Estimates, from a fitted model

For each compound: ML-estimated volume per atom V₀ [Å³]; ML-estimated modulus of rigidity [GPa]; ML-estimated modulus of elasticity [GPa]
Ba2KO6Re is 15.86 30 78
Eu5Cd1.8Co0.2Sb5F (Cmcm) is 29.1 24 58
Ge2H14NNdO14Se3 is 10.60 15 39
I6Rb2Se is 41.1 5.8 15
C2Cl2F6KN2Sb is 17.74 5.4 13
MnNb4Te8 is 25.5 31 77
RbCoH2C3O7 is 12.55 16 41
BrCuErS is 22.7 23 60
BrCl2H9Se4Si8 is 19.69 7.9 20
Br3O13P2Tl (Ima2) is 15.46 15 39
Al4Cu3O19P3Ta is 12.29 46 120
CrFSe2Sr is 19.84 32 80
Cu2Zn0.41Be0.59SnS4 is 19.04 33 80
GeRb4Sb6 is 39.6 9 22
H9O4PRb4Ti2 is 15.27 13 33
C7H6AlClSe3 is 15.24 5.5 14
BrP2Sn2 is 25.8 20 49
PrAuTe (P63/mmc) is 26.7 31 80
C6H4Cl5SeSTe2 is 18.73 5.3 14
CrHLiO5S is 10.35 36 90
YTbP2O8 is 12.16 61 160
Ag11Br3O24S6Ta2 is 15.27 14 37
ClHgSn is 27.5 11 29
Al6F2O11Sr3 is 12.52 62 150